Properties predicted by machine learning.

* Dy2ZnS4 (Pnma), Fe on Dy's site, in the growth that favours it most: ML-r2SCAN with HSE06 band edges (remark: further charges may be stable) midgap formation energy 0.94 eV
* Zn2HfSnW2O12 (P21212), Ba on Zn's site, in the growth that favours it most: ML-r2SCAN with HSE06 band edges (remark: further charges may be stable) midgap formation energy 2.70 eV
* Ga7AlO12 (P-1, triclinic), tin incorporated on the gallium sublattice (Sn_Ga), under the most favorable growth conditions for the defect: ML-r2SCAN with HSE06 band edges (remark: further charges may be stable) midgap formation energy -0.39 eV
* ScNbS4 (P2/c), interstitial S, in the growth that favours it most: ML-r2SCAN with HSE06 band edges (remark: further charges may be stable) midgap formation energy 1.04 eV
* BiZr31O64 (Cm, monoclinic), interstitial hydrogen atom (H_i), under the most favorable growth conditions for the defect: ML-r2SCAN with HSE06 band edges (remark: further charges may be stable) midgap formation energy 0.32 eV
* GaAlP2 (R3m, rhombohedral), carbon incorporated on the phosphorus sublattice (C_P), under the most favorable growth conditions for the defect: ML-r2SCAN with HSE06 band edges (remark: further charges may be stable) midgap formation energy 1.04 eV
* RbSn3AuS7 (P2_12_12_1, orthorhombic), iodine incorporated on the sulfur sublattice (I_S), under the most favorable growth conditions for the defect: ML-r2SCAN+rVV10 with HSE06 band edges (remark: further charges may be stable) midgap formation energy 1.23 eV
* scandium(III) nitride (Fm-3m, cubic), carbon incorporated on the nitrogen sublattice (C_N), under the most favorable growth conditions for the defect: ML-r2SCAN with HSE06 band edges (remark: further charges may be stable) midgap formation energy 0.99 eV
* HgZn3S4 (Pmn2_1, orthorhombic), rhodium incorporated on the zinc sublattice (Rh_Zn): an ML model of the study of a defect (r2SCAN, against HSE06's band edges) (remark: further charges may be stable) defect formation energy for a midgap Fermi level, minimized over the allowed atomic chemical potentials 1.48 eV
* ZnSnSbAs (Cc, monoclinic), interstitial hydrogen atom (H_i), under the most favorable growth conditions for the defect: ML-r2SCAN+rVV10 with HSE06 band edges (remark: further charges may be stable) midgap formation energy 1.62 eV
* hafnium(IV) oxide (P2_1/c, monoclinic), scandium incorporated on the hafnium sublattice (Sc_Hf): an ML model of the study of a defect (r2SCAN, against HSE06's band edges, with one trapped carrier's self-interaction removed) (remark: further charges may be stable) defect formation energy for a midgap Fermi level, minimized over the allowed atomic chemical potentials -0.20 eV
* AgMg2InSe4 (Cm), interstitial H: an ML model of the study of a defect (r2SCAN+rVV10, against HSE06's band edges) (remark: further charges may be stable) defect formation energy for a midgap Fermi level, minimized over the allowed atomic chemical potentials 1.20 eV
* CdCN2 (R-3m), interstitial H, in the growth that favours it most: ML-r2SCAN with HSE06 band edges (remark: further charges may be stable) midgap formation energy 1.79 eV
* KCdSb (P4/nmm), Nb on Sb's site, in the growth that favours it most: ML-r2SCAN+rVV10 with HSE06 band edges (remark: further charges may be stable) midgap formation energy 3.18 eV
* BaGa(BO3)F2 (P6_3/m, hexagonal), potassium incorporated on the barium sublattice (K_Ba), under the most favorable growth conditions for the defect: ML-r2SCAN with HSE06 band edges (remark: further charges may be stable) midgap formation energy -0.10 eV
* InGa7Sb8 (F-43m), interstitial H: an ML model of the study of a defect (r2SCAN+rVV10, against HSE06's band edges) (remark: further charges may be stable) defect formation energy for a midgap Fermi level, minimized over the allowed atomic chemical potentials 1.96 eV